Machine-learning estimates, not calculations

fluorite-type CoSi2, vacancy-mediated nickel diffusion on the cobalt sublattice; estimated r2SCAN; migration barrier 2.57 eV
YOF [R-3m], W migration by the interstitial mechanism, rhombohedral, charge +6; ML-r2SCAN; migration barrier 2.72 eV
zincblende CdTe, vacancy-mediated tungsten diffusion on the cadmium sublattice, -2 charge state; estimated r2SCAN; migration barrier 1.63 eV
zincblende GaSb, Re_i diffusion, -1 charge state; estimated r2SCAN; migration barrier 1.06 eV
zincblende InP, vacancy-mediated manganese diffusion on the indium sublattice, +1 charge state; ML-r2SCAN; migration barrier 2.2 eV
bixbyite In2O3, B_i diffusion, -1 charge state; ML-predicted r2SCAN; migration barrier 1.83 eV
polar orthorhombic HfO2, Y_i diffusion, +3 charge state; ML-predicted r2SCAN; migration barrier 2.49 eV
Ge [Fd-3m], Ti migration by the interstitial mechanism, diamond-cubic, charge 0; estimated r2SCAN; migration barrier 1.2 eV
zincblende GaAs, vacancy-mediated oxygen diffusion on the arsenic sublattice, -2 charge state; ML-estimated r2SCAN; migration barrier 2.75 eV
β-Si3N4, Mn_i diffusion, +3 charge state; ML-estimated r2SCAN; migration barrier 0.26 eV
TaN [P-6m2], Co migration by the vacancy mechanism, WC-type, on N's site, paired with a vacancy of N; ML-estimated r2SCAN; migration barrier 4.74 eV
ZrO2 [P21/c], vanadium migration by the interstitial mechanism, monoclinic, charge +2; surrogate HSE06; migration barrier 2.77 eV
bixbyite Y2O3, vacancy-mediated tellurium diffusion on the oxygen sublattice, neutral; ML-estimated r2SCAN; migration barrier 2.91 eV
4H-SiC, Bi_i diffusion, +2 charge state; ML-predicted r2SCAN; migration barrier 2.51 eV
orthorhombic Si2N2O, Ti_i diffusion, +1 charge state; surrogate HSE06; migration barrier 0.77 eV
θ-Al2O3, Ga_i diffusion, -1 charge state; surrogate r2SCAN; migration barrier 0.52 eV